Estimated by a model fitted to DFT

At the estimated HSE06 level, Al in place of one Zr atom next to Se on the O site in monoclinic ZrO2 [P21/c] (remark: shallow levels aren't counted) shows a ε(+5/+3) − E_V of 0.64 eV. At the ML-HSE06 level, molybdenum substituting for silicon paired with a Mn_i interstitial in zircon (ZrSiO4) (remark: shallow levels aren't counted) shows an energy of the +4/+3 transition above the valence band top of 2.1 eV. At the surrogate HSE06 level, an extra O atom between lattice sites as a nearest neighbour of a single Mn interstitial in polar orthorhombic HfO2 (remark: shallow levels aren't counted) shows a transition level for +4/+3 relative to the VBM of 1.09 eV. According to estimated HSE06, O occupying one Si site in the first coordination shell of the Fe_Si substitutional defect in α-quartz SiO2 (remark: shallow levels aren't counted) has a +1/0 thermodynamic level (from VBM) of 1.59 eV. According to ML-predicted HSE06, Ga substituting for Zn and a single C interstitial on neighbouring sites in wurtzite ZnO [P63mc] (remark: shallow levels aren't counted) has a ε(+2/+1) referenced to the valence band edge of 1.14 eV. At the estimated HSE06 level, the F_i-N_i pair in fluorite CaF2 (remark: shallow levels aren't counted) shows a location of ε(0/-1) above the valence band edge of 4.61 eV. According to ML-HSE06, Sc substituting for C and Al at a site normally held by Si on neighbouring sites in 4H-SiC (remark: shallow levels aren't counted) has a thermodynamic 0/-1 level above the valence band of 1.83 eV. At the ML-predicted HSE06 level, a nearest-neighbor pair of a vacant N site and a Fe_Al substitution in w-AlN (remark: shallow levels aren't counted) shows a -1/-2 charge-state transition energy above the VBM of 5.07 eV. According to ML-HSE06, a complex of Lu at a Si site and a F interstitial in sinoite (Si2N2O) (remark: shallow levels aren't counted) has a transition level above valence band (-1/-2) of 2.55 eV. At the ML-predicted HSE06 level, a nearest-neighbor pair of substitutional titanium on the aluminum sublattice and manganese substituting for aluminum in α-Al2O3 (remark: shallow levels aren't counted) shows a location of ε(0/-1) above the valence band edge of 4.61 eV. According to estimated HSE06, a Ta_Ga substitution beside Br on the N site in wurtzite GaN (remark: shallow levels aren't counted) has a +2/+1 thermodynamic level (from VBM) of 2.81 eV. According to surrogate HSE06, a Te_O substitution next to a H_i interstitial in β-Ga2O3 (remark: shallow levels aren't counted) has a ε(+5/+3) above the valence band maximum of 0.63 eV. At the ML-HSE06 level, the Te_Si-Li_i complex in silicon (remark: shallow levels aren't counted) shows a +2/+1 level, VBM-referenced of 0.34 eV. According to ML-HSE06, interstitial Cl beside S in place of one C atom in C [Fd-3m] (remark: shallow levels aren't counted) has a transition level above valence band (+1/0) of 3.41 eV. According to surrogate HSE06, I in place of one O atom next to a Na atom at an interstitial site in cubic Y2O3 [Ia-3] (remark: shallow levels aren't counted) has a (+4/+3) level measured from the valence band maximum of 0.24 eV. At the estimated HSE06 level, the C_Zr-Fe_Zr complex in Hf0.5Zr0.5O2 in hafnia's polar orthorhombic form, with Hf and Zr in alternate (001) planes (remark: shallow levels aren't counted) shows a +2/+1 thermodynamic level (from VBM) of 0.8 eV. At the ML-HSE06 level, the Al_In-Be_In pair in bixbyite In2O3 (remark: shallow levels aren't counted) shows a +1/0 thermodynamic level (from VBM) of 0.99 eV. At the estimated HSE06 level, the O vacancy in the first coordination shell of substitutional Cl on the O site in anatase TiO2 (remark: shallow levels aren't counted) shows a ε(+5/+3) above the valence band maximum of 1 eV.